Estimated by a model fitted to DFT

Pnma Pt3Ge2(101) on P21/c La2SiO5(100) was studied in ML-r2SCAN+rVV10 (remark: this method failed a lab check: work of separation), where its work of separation per unit area equals 1.1 J m⁻².
a Ti$_5$Si$_3$(0001) [P6$_3$/mcm]/TbHg(100) [Pm$\bar{3}$m] stack was studied in ML-r2SCAN+rVV10, where its work of separation per unit area equals 3 J m⁻².